Machine-learning estimates, not calculations

| crystal | symmetry | case | theory | remark | result |
|---|---|---|---|---|---|
| 3C-SiC | F-43m | Sn substituting for C immediately neighbouring P at a site normally held by Si | estimated HSE06 | shallow levels aren't counted | +2/+1 level relative to the VBM 0.14 eV |
| monoclinic HfO2 | P21/c | Li_i-Li_i pair | surrogate HSE06 | shallow levels aren't counted | thermodynamic +2/0 level above the valence band 4.99 eV |
| θ-Al2O3 | C2/m | complex of a C_O substitution and Mg on the Al site | ML-HSE06 | - | energy gain upon C_O(0) + Mg_Al(-1) → C_O–Mg_Al(-1) -0.26 eV |